Formula  Space group  System  Theory  Remark  Result
amorphous Al58Mn22Hf14Zr6 oxide  -  -  ML-r2SCAN with HSE06's shift  a learned potential made the glass; this method failed a lab check  estimated Tauc gap 4.07 eV
LiBaAs  Pnma  -  ML-DFT (r2SCAN)  -  hole mass 0.52 m_e
a-Fe47Ta7Si7P39  -  -  ML-DFT (r2SCAN)  a learned potential made the glass  formation energy -0.19 eV/atom
As4 Ba3  Fdd2  sulfur atom occupying an arsenic lattice site  ML-DD-RSH-CAM  further charges may be stable  transition level above valence band (0/-1) 0.68 eV
GdSi on ZnO(10-10)  -  -  ML-r2SCAN with HSE06 band edges  this method failed a lab check; 4f levels left out  electron barrier -0.30 eV
F1 Li2 O3 P1  R-3  -  ML-DFT (r2SCAN)  -  hole mass 16.5 m_e
Ba10Ag2Rh23  I4/mmm  Ba and Rh on each other's sites, charge: 0  ML-DFT (r2SCAN)  -  energy to exchange two nearby atoms 2.75 eV
In2 Pd8 Sn1  C2/m  -  ML-DFT (r2SCAN)  -  plasma frequency 5.40 eV